- Fd-3m Bi2Ir2O7(100) on P42/mcm AgTaF6(102): ML-r2SCAN+rVV10 (remark: this method failed a lab check) work of separation per unit area 0.91 J m⁻²
- TeSe2 (space group R-3m, No. 166), (01-15) facet, from the bulk band edges: ML-HSE ionisation energy 5.33 eV
- AgMgVO4 (space group Cmcm, No. 63), at 300 K: ML-r²SCAN isotopically pure κ_ph 2.58 W/(m K)
- ScCu4Zn2Al (space group Cc): ML-r²SCAN plasma energy ħω_p 5.08 eV
- ordered Ga1.5Al0.5O3 (space group C2/m, No. 12), (31-3) facet, from the bulk band edges: ML-HSE ionisation energy 8.55 eV
- Ac2Hf3O9 (space group P-3m1, No. 164): ML-r²SCAN estimated band gap E_g 4.46 eV
- BaMgHfTe4 (space group P-1): ML-GW (G0W0 from r2SCAN) estimated band gap E_g 1.63 eV
- Ni (001)–TiSi2 (111) (C49 structure) interface: ML-r2SCAN+rVV10 (remark: this method failed a lab check) interface separation energy 4.26 J m⁻²
- Y8Zn3Bi13 (space group R-3, No. 148): ML-r²SCAN shear modulus 22.0 GPa
- Ga4O3(AsO4)2 (space group P1): ML-HSE estimated band gap E_g 4.31 eV
- Cs3GdF6 (space group P2, No. 3), (010) facet, from the bulk band edges: ML-r²SCAN ionisation energy 6.40 eV
- CuMn6O12 (space group I4/m): ML-HSE estimated band gap E_g 0.80 eV
- ordered V2W0.5Mo0.5 (space group F-43m, No. 216), (331) facet: ML-r²SCAN work function 4.09 eV
- Pmn21 Cu3PSe4(010) on I4/mcm CuAl2(101): ML-r2SCAN+rVV10 (remark: this method failed a lab check) work of separation per unit area 1.21 J m⁻²
- InErPo2 (space group P63/mmc): ML-r2SCAN+rVV10 electron effective mass m* 0.44 m0
- a-S73As27: ML-HSE (remark: a learned potential made the glass) estimated band gap E_g excluding band-tail states 2.82 eV